compound; space group; method; solar absorptance at zero transmittance [%]
La3Ge3Br2; C2/m, No. 12; ML-r²SCAN+rVV10; 62.5